Rough figures, taken from calculations and perturbed at random

O occupying one C site and one F atom in an interstitial position on neighbouring sites in 4H-SiC was studied in approximate HSE06, where its pair binding energy for a Fermi level at the conduction band's bottom equals 1.57 eV.